amorphous W–Zr–B–C (5 at.% W, 4 at.% Zr, 17 at.% B and 74 at.% C) by ML-r2SCAN meta-GGA (remark: a learned potential made the glass) => density 5.6 g/cm³
amorphous silicon zirconium oxide (Si$_{0.69}$Zr$_{0.31}$O$_2$) by ML-r²SCAN+rVV10 (remark: a learned potential made the glass) => density 3.1 g/cm³
amorphous As–Sb–Se (4 at.% As, 24 at.% Sb and 72 at.% Se) by ML-r²SCAN+rVV10 (remark: a learned potential made the glass) => density 4.9 g/cm³
amorphous Ge9S91 by ML-r²SCAN+rVV10 (remark: a learned potential made the glass) => density 2.2 g/cm³
amorphous Ti–Ca–Ba–W (67 at.% Ti, 20 at.% Ca, 11 at.% Ba and 2 at.% W) by ML-r2SCAN meta-GGA (remark: a learned potential made the glass) => density 3.7 g/cm³
melt-quenched amorphous Al₀.₆₆Nb₀.₂₁Ge₀.₁₃O₁.₇₇ by ML-r²SCAN+rVV10 (remark: a learned potential made the glass) => density 3.8 g/cm³
amorphous Sn56Al29Ga15 oxide by ML-r²SCAN+rVV10 (remark: a learned potential made the glass) => density 5.7 g/cm³
amorphous Al-Hf-La-O-N (cation ratio Al:Hf:La = 43:29:28, N/(N+O) = 0.09) by ML-r²SCAN+rVV10 (remark: a learned potential made the glass) => density 6.2 g/cm³
amorphous Ge46Sb23S31 by ML-r²SCAN+rVV10 (remark: a learned potential made the glass) => density 4.6 g/cm³
amorphous FeZr (atomic ratio Fe:Zr = 80:20) by ML-r2SCAN meta-GGA (remark: a learned potential made the glass) => density 7.5 g/cm³
amorphous Al43Si37Co20 oxynitride with 32% N by ML-r²SCAN+rVV10 (remark: a learned potential made the glass) => density 3.3 g/cm³
amorphous Te87B13 oxide by ML-r²SCAN+rVV10 (remark: a learned potential made the glass) => density 5.4 g/cm³
amorphous Ga17Te63Se20 by ML-r²SCAN+rVV10 (remark: a learned potential made the glass) => density 5.4 g/cm³
amorphous Sr–As–Te–Se (9 at.% Sr, 8 at.% As, 16 at.% Te and 67 at.% Se) by ML-r²SCAN+rVV10 (remark: a learned potential made the glass) => density 4.7 g/cm³
amorphous LaPbHfO$_x$ (La:Pb:Hf = 54:32:14) by ML-r²SCAN+rVV10 (remark: a learned potential made the glass) => density 7.3 g/cm³
amorphous ZnWSiBaO$_x$ (Zn:W:Si:Ba = 43:30:20:7) by ML-r²SCAN+rVV10 (remark: a learned potential made the glass) => density 5.2 g/cm³
amorphous Ge-B-O-N (cation ratio Ge:B = 57:43, N/(N+O) = 0.33) by ML-r²SCAN+rVV10 (remark: a learned potential made the glass) => density 3.4 g/cm³
amorphous Ge–P–S (44 at.% Ge, 37 at.% P and 19 at.% S) by ML-r²SCAN+rVV10 (remark: a learned potential made the glass) => density 3.8 g/cm³
amorphous Al-Si-O-N (cation ratio Al:Si = 53:47, N/(N+O) = 0.54) by ML-r²SCAN+rVV10 (remark: a learned potential made the glass) => density 3.0 g/cm³
amorphous Si-Ba-Y-O-N (cation ratio Si:Ba:Y = 55:33:12, N/(N+O) = 0.49) by ML-r²SCAN+rVV10 (remark: a learned potential made the glass) => density 4.3 g/cm³
amorphous Co–Fe–B (57 at.% Co, 32 at.% Fe and 11 at.% B) by ML-r2SCAN meta-GGA (remark: a learned potential made the glass) => density 8.2 g/cm³
amorphous Ni74P26 by ML-r2SCAN meta-GGA (remark: a learned potential made the glass) => density 7.9 g/cm³
amorphous Hf83Mg17 oxide by ML-r²SCAN+rVV10 (remark: a learned potential made the glass) => density 8.8 g/cm³
amorphous indium germanium gallium oxide (Ge/(In+Ge+Ga) = 0.1, Ga/(In+Ge+Ga) = 0.07) by ML-r²SCAN+rVV10 (remark: a learned potential made the glass) => density 6.6 g/cm³